Compound; Space group; System; Method; Result
RuO2(110)/ZrSe3 monolayer contact; -; -; ML-r²SCAN+rVV10; Wad (unrelaxed) 0.57 J m⁻²
C16H10FNOS; P-1, #2; F/S site exchange, charge: 0; ML-r²SCAN+rVV10; E_f (close antisite pair) 1.03 eV